Learned estimates of DFT results for possibly hypothetical materials:

According to ML-r2SCAN, NiGa on InGaAs₂(001) has an interfacial energy of 0.95 J m⁻².